Estimates, from a fitted model

As a reference point, Fe1.5Sb0.5SiO4 [Pnma] has an ML-estimated band gap of 3.2 eV.

As a reference point, AlErO8V2 [I41/amd] has an ML-estimated band gap of 3.3 eV.

As a reference point, RbBiGeO4 [P21/c] has an ML-estimated band gap of 3.7 eV.

As a reference point, Ni0.75Li15.67Si4 (Cmcm) has an ML-estimated formation enthalpy of -0.25 eV/atom.